# Estimates from a network trained on simulations for real and hypothetical materials (not simulated directly)

compound	symmetry	functional	ΔEf [eV atom⁻¹]
CaAuNi2As2	P-3m1	ML-DFT (r2SCAN)	-0.53
Ni5 O7 Si1	No. 12	ML-r2SCAN+U	-1.60